Machine-learning estimates, not calculations

wurtzite GaN in P63mc, Hf on Ga's site next to interstitial N; surrogate HSE06; binding energy (positive if they attract) (Hf_Ga(+1) + N_i(-1) → Hf_Ga–N_i(0)): 1.47 eV
monoclinic ZrO2, carbon-gallium pair (C_{i}–Ga_{Zr}); ML-predicted HSE06; binding energy (positive if they attract) (Ga_Zr(-1) + C_i(0) → Ga_Zr–C_i(-1)): 1.02 eV
Si, beryllium-indium pair (Be_{i}–In_{Si}); estimated HSE06 (remark: shallow levels aren't counted); transition level above valence band (+1/-1): 1.03 eV
ferroelectric orthorhombic HfO2, silicon-lanthanum pair (Si_{O}–La_{Hf}); ML-HSE06; binding energy (positive if they attract) (Fermi level at the conduction band's bottom): -0.15 eV
wurtzite AlN in P63mc, Sc on Al's site next to interstitial C; surrogate HSE06 (remark: shallow levels aren't counted); transition level above valence band (+2/+1): 1.6 eV
α-Al2O3 in R-3c, Ge on Al's site next to interstitial Cu; ML-estimated HSE06 (remark: shallow levels aren't counted); transition level above valence band (+4/+3): 0.25 eV
diamond (C), lithium-zinc pair (Li_{i}–Zn_{C}); estimated HSE06; binding energy (positive if they attract) (Zn_C(-2) + Li_i(+1) → Zn_C–Li_i(-1)): 3.91 eV
SiC in F-43m, Hf migration by the vacancy mechanism, 3C, on Si's site, paired with a vacancy of Si, charge -2; ML-estimated HSE06; migration barrier: 4.1 eV
α-quartz SiO2 in P3221, Si on O's site next to interstitial Cr; estimated HSE06 (remark: shallow levels aren't counted); transition level above valence band (0/-1): 5.86 eV
HfZrO4 in Pc, carbon-silver pair (C_{O}–Ag_{Hf}), an ordered alloy; ML-HSE06; binding energy (positive if they attract) (Ag_Hf(-1) + C_O(+6) → Ag_Hf–C_O(+5)): 2.78 eV
ZnO, vacancy-silver pair (v_{Zn}–Ag_{Zn}); ML-HSE06 (remark: shallow levels aren't counted); transition level above valence band (+1/0): 0.39 eV
2H-WSe2, lithium-copper pair (Li_{i}–Cu_{i}); estimated HSE06; binding energy (positive if they attract) (between neutral defects): 0.19 eV
beta-Ga2O3, germanium-carbon pair (Ge_{Ga}–C_{O}); estimated HSE06; binding energy (positive if they attract) (C_O(0) + Ge_Ga(+1) → C_O–Ge_Ga(+1)): 0.35 eV
AlAs, tantalum-silver pair (Ta_{Al}–Ag_{Al}); ML-HSE06 (remark: shallow levels aren't counted); transition level above valence band (+1/0): 0.59 eV
zircon (ZrSiO4), zirconium-zinc pair (Zr_{i}–Zn_{Zr}); estimated HSE06 (remark: shallow levels aren't counted); transition level above valence band (-1/-2): 6.02 eV
GaAs, arsenic-aluminum pair (As_{Ga}–Al_{Ga}); estimated HSE06; binding energy (positive if they attract) (between neutral defects): 0.08 eV